Machine-learning estimates for materials that may not exist (not calculations)

KW2O5(AsO4) (P212121) / ML-r2SCAN / heat of formation: -2.09 eV/atom
Al8Au3IrO18 (#11) / ML-HSE06 / heat of formation: -2.13 eV/atom
La3LuO6 (#206), (110) facet, from the bulk band edges / ML-r2SCAN / ionization potential (IP): 4.32 eV
50La2O3·28.6Bi2O3·21.4PbO glass / ML-r2SCAN+rVV10 (remark: a learned potential made the glass) / elastic modulus (E): 51.6 GPa
I4Sb2SeSn3 (#160) / ML-r2SCAN / r2SCAN-calculated ε_inf: 11.4
Te2Ti (#12) / ML-HSE06 / estimated energy band gap: 0.00 eV
bilayer FeO(OH) / ML-r2SCAN+rVV10 (remark: this method failed a lab check) / work of separation: 0.912 J m-2
In2S3 (#2), B-for-S substitution / ML-r2SCAN with HSE06 band edges (remark: further charges may be stable) / donor level (0/+) above Ev: 1.68 eV
W (#229), isolated Rh solute atom / ML-r2SCAN / enthalpy of dissolution of the solute from its elemental form: 0.97 eV
LiHgAsS4 (P-1) / ML-r2SCAN+rVV10 / G-modulus: 12.1 GPa
amorphous Nb84Al8Ta8 oxide / ML-r2SCAN+rVV10 (remark: a learned potential made the glass) / dens.: 4.32 g/cc
V3Ni on amorphous Al2O3 / ML-r2SCAN (remark: a learned potential made the glass) / unrelaxed work of separation: 2.55 J m-2
Hf16N32V15Zr (#115) / ML-r2SCAN / bulk modulus: 265 GPa
HK2 (#164), (01-13) facet / ML-r2SCAN / work function: 2.11 eV
P42/mnm CoGa3(100) on P-3m1 HfS2(0001) / ML-r2SCAN+rVV10 (remark: this method failed a lab check) / work of separation: 0.66 J m-2
monolayer phosphorene on a VTe2 electrode / ML-r2SCAN+rVV10 / unrelaxed work of separation W_sep: 0.30 J m-2
half-Heusler TmNiSb(110) on top of cubic SnTe(110) / ML-r2SCAN+rVV10 with HSE06 band edges (remark: 4f levels left out) / Ev(film) - Ev(substrate): -0.11 eV
Ho10SeTe8Tl3 (#87) / ML-HSE06 (remark: 4f levels left out) / estimated energy band gap: 0.00 eV
O8Se3Ti (#121), F-for-O substitution, at the chemical potential limit most favorable to the defect / ML-r2SCAN with HSE06 band edges (remark: further charges may be stable) / E_form (EF at midgap): 0.29 eV
cubic SrF2(110) on top of β-TeO3(11-20) / ML-r2SCAN+rVV10 with HSE06 band edges / Ev(film) - Ev(substrate): 0.77 eV
Ge3TeZr5 (#15) / ML-r2SCAN / bulk modulus: 120 GPa
crystalline Zr3HfC4/a-HfSiO4 stack / ML-r2SCAN (remark: a learned potential made the glass) / unrelaxed work of separation: 1.25 J m-2
amorphous Ga59B41 oxide / ML-r2SCAN+rVV10 (remark: a learned potential made the glass) / E_form: -2.20 eV/atom
H3NO3PTl (#85) / ML-r2SCAN / estimated energy band gap: 4.30 eV